crystal	space group	system	method	remark	charge-state transition level (0/1+) referenced to the VBM [eV]
La10Se19	P4_2/n	F replacing Se (F_Se)	ML-r2SCAN+rVV10 with HSE06 band edges	further charges may be stable	0.96
C10H8N2O4	C2/c	interstitial N	ML-r2SCAN with HSE06 band edges	further charges may be stable	0.98
indium monoxide (InO)	I4/mmm	Cl replacing O (Cl_O)	ML-HSE06 hybrid DFT	further charges may be stable	1.60
Hf2Sc5MnO13	P4_2/m	vacancy on the Hf sublattice (V_Hf)	ML-r2SCAN with HSE06 band edges	further charges may be stable	0.84
Cu2HgSiTe3S	Cm	Co replacing Cu (Co_Cu)	ML-HSE06 hybrid DFT	further charges may be stable	0.46
beta-zirconium nitride bromide	-	Si replacing N (Si_N)	ML-r2SCAN+rVV10 with HSE06 band edges	further charges may be stable	1.79
CaBi6V4O20	P-1	Pm on Ca's site	ML-HSE06 hybrid DFT	further charges may be stable; 4f levels left out	3.07
ZnGa3ON3	P1	Al on Zn's site	ML-HSE06 hybrid DFT	further charges may be stable	2.61
AuAsO4	C2/c	Cl replacing O (Cl_O)	ML-r2SCAN with HSE06 band edges	further charges may be stable	2.14
K2MoF5	C2/c	H at an interstitial site (H_i)	ML-HSE06 hybrid DFT	further charges may be stable	2.34
SrCd(CO3)2	R-3	native Sr interstitial (Sr_i)	ML-r2SCAN with HSE06 band edges	further charges may be stable	4.01
lutetium oxide (Lu2O3)	Pbcn	F replacing O (F_O)	ML-HSE06 hybrid DFT	further charges may be stable	5.34
Mn7NiSb10CBr8O22	C2/m	Mn vacancy	ML-HSE06 hybrid DFT	further charges may be stable	0.20
InGa3N4	P-43m	Ge on In's site	ML-r2SCAN with HSE06 band edges	further charges may be stable	2.13
ordered AgSn0.5Ge0.5S2	Pmn2_1	Cl replacing S (Cl_S)	ML-HSE06 hybrid DFT	further charges may be stable	1.48
AgBiZnF6	P-31c	Zn-on-F antisite defect (Zn_F)	ML-r2SCAN with HSE06 band edges	further charges may be stable	2.56
Zr3GeO8	I-42m	Nb replacing Zr (Nb_Zr)	ML-r2SCAN with HSE06 band edges	further charges may be stable	3.68
Sr3P14	P2_1/c	Se replacing P (Se_P)	ML-r2SCAN with HSE06 band edges	further charges may be stable	1.61
HgZnS2	Pmn21	Li on Hg's site	ML-HSE06 hybrid DFT	further charges may be stable	0.05
bismuth oxyselenide (Bi2O2Se)	Pnnm	vacancy on the Se sublattice (V_Se)	ML-r2SCAN with HSE06 band edges	further charges may be stable	1.30
Ba2Ca2Cu2Ga2O6SeS	Pmma	vanadium replacing Ga	ML-HSE06 hybrid DFT	further charges may be stable	0.80
olivine-type calcium thiosilicate	-	Mg replacing Ca (Mg_Ca)	ML-r2SCAN with HSE06 band edges	further charges may be stable	0.34
Ba2BiInS5	Cmc21	Te on Bi's site	ML-HSE06 hybrid DFT	further charges may be stable	1.47
calcium metagermanate (CaGeO3)	Pnma	Sb replacing Ge (Sb_Ge)	ML-HSE06 hybrid DFT	further charges may be stable	3.94
aluminum arsenide (AlAs)	R-3	vacancy on the As sublattice (V_As)	ML-HSE06 hybrid DFT	further charges may be stable	1.28
RbBS3	P21/c	F on S's site	ML-r2SCAN with HSE06 band edges	further charges may be stable	1.23
Sr2MgV6Fe3Se15	P2_1/m	Tm replacing Mg (Tm_Mg)	ML-r2SCAN+rVV10 with HSE06 band edges	further charges may be stable; 4f levels left out	1.06
CsAsS6	Pmn2_1	Ca replacing Cs (Ca_Cs)	ML-r2SCAN+rVV10 with HSE06 band edges	further charges may be stable	1.71
GaAl3N4	P-43m	N on Ga's site	ML-r2SCAN with HSE06 band edges	further charges may be stable	2.29
rhodium diphosphide (RhP2)	P2_1/c	vacancy on the P sublattice (V_P)	ML-r2SCAN with HSE06 band edges	further charges may be stable	0.42
Cu2BeSnSe4	I-4	Zn on Sn's site	ML-r2SCAN with HSE06 band edges	further charges may be stable	0.05
ordered ZnTe0.5Se0.5	P3m1	Al replacing Zn (Al_Zn)	ML-HSE06 hybrid DFT	further charges may be stable	1.47